Estimates from a network trained on simulations for real and hypothetical materials

When CsSe3 [P2_12_12] (at 300 K) is calculated with ML-r2SCAN+rVV10, the phonon thermal conductivity of the isotopically pure crystal is 0.40 W m-1 K-1.